ML estimates for possibly hypothetical materials (not simulated directly):

Within ML-r²SCAN, the (010) surface of Ca3P14 in P21/c (from the bulk band edges) is found to have an ionization potential of 4.91 eV.
tetragonal KRb7La8Se2S14 in I4_1/amd, #141 was studied in ML-r²SCAN+rVV10, where its formation energy from the elements equals -2.16 eV/atom.
Bi(0001) on ZnAl2O4(001) (spinel structure) was studied in ML-r²SCAN+rVV10 with HSE06 band edges, where its Schottky barrier to the conduction band equals 2.68 eV.
the trigonal Co2AlSi2(11-20)/cubic Dy2O3(110) interface was studied in ML-r²SCAN+rVV10 with HSE06 band edges (remark: this method failed a lab check; 4f levels left out), where its Schottky barrier to the conduction band equals 1.95 eV.
Within ML-r²SCAN and r²SCAN+rVV10, rhombohedral MgSb2S4 in R-3m, #166 is found to have an ion-clamped dielectric constant of 10.2.
Within ML-r²SCAN, orthorhombic Zr20PtBi11 in Amm2, #38 is found to have an estimated electronic band gap of 0.00 eV.
the SrHfO3(001) (orthorhombic perovskite type)–Sb(0001) interface was studied in ML-r²SCAN+rVV10 with HSE06 band edges, where its Schottky barrier to the conduction band equals 2.59 eV.
Within ML-r²SCAN, tetragonal Hf4Se3 in I4/mmm, #139 is found to have an estimated electronic band gap of 0.00 eV.
P42/mnm RuO2(101) on P63mc AlN(10-10) was studied in ML-r²SCAN+rVV10 with HSE06 band edges (remark: this method failed a lab check), where its Schottky barrier to the conduction band equals 3.74 eV.
A phosphorus monovacancy in trigonal SrBe2P2 in P-3m1, #164 was studied in ML-DD-RSH-CAM (remark: further charges may be stable), where its (-/0) acceptor level above the valence band equals 1.58 eV.
Within an ML model of the study of adsorption in HSE06+D4 (starting from r²SCAN's structures), the (010) surface plane of monoclinic Sb10O13 in C2/m, #12 is found to have a H* adsorption energy ΔE_ads (hybrid DFT, HSE06+D4) of 0.38 eV.
Within ML-r²SCAN, monoclinic Cu2MgGeSe4 in Pc, #7 is found to have a CBM effective mass of 0.126 mₑ.
amorphous Al93Sc7 oxide was studied in ML-r²SCAN with HSE06's shift (remark: a learned potential made the glass; this method failed a lab check), where its estimated optical band gap (Tauc) equals 5.85 eV.
The (100) surface plane of monoclinic CrPaO5 in C2, #5 was studied in ML-r²SCAN+rVV10, where its ionization potential equals 6.49 eV.
CsBaSnNb3O9 in P3m1 was studied in ML-r²SCAN, from the Fermi surface, where its average plasma frequency equals 3.21 eV.
Within ML-r²SCAN, monoclinic Zr2CuAs in P2_1/m, #11 is found to have a resistivity ρ at 300 K of 37.5 micro-ohm cm.
a GaSb0.3125As0.6875/GaP0.1875As0.8125 heterostructure, strained to InP (001) was studied in ML-HSE06+SOC (remark: this method failed a lab check), where its CBO (second layer relative to the first layer) equals 0.01 eV.
rhombohedral MgB9N(0001) with an orthorhombic AuSn4(001) overlayer was studied in ML-r²SCAN+rVV10 (remark: this method failed a lab check), where its work of separation (WoS) equals 1.76 J/m^2.
Within ML-r²SCAN, the (331) surface plane of cubic Ru2AlGe in Fm-3m, #225 is found to have a work function φ of 4.63 eV.
Within ML-r²SCAN+rVV10, tetragonal Ba5Sb3F in I4/mcm, #140 is found to have a CBM effective mass of 0.60 mₑ.
The (112) surface plane of tetragonal LiTlAgInS4 in I-4, #82 was studied in ML-r²SCAN+rVV10, where its surface energy γ equals 0.61 J/m^2.
Within ML-HSE, the (101) surface plane of tetragonal Sr2FeN2 in I4/mmm, #139 (from the bulk band edges) is found to have an ionization potential of 2.34 eV.
Within ML-r²SCAN+rVV10 with HSE06 band edges, Ca vacancy in CaZn3S4 in Pmn21 (remark: further charges may be stable) is found to have a (-/0) acceptor level above the valence band of 1.18 eV.
Within ML-r²SCAN, the (102) surface plane of tetragonal LaAgOSe in P4/nmm, #129 (from the bulk band edges) is found to have an ionization potential of 4.61 eV.